| compound | symmetry | functional | result |
|---|---|---|---|
| SrIrZnAl | R$\bar{3}$ | ML-DFT-r2SCAN | bare conduction-electron plasma energy E$_{p}$ 3.71 eV |
| Sr$_{2}$Ag$_{2}$PoSF$_{2}$ | P4mm | ML-DFT-r2SCAN | maximum d$_{33}$ over all directions 1.1 pC/N |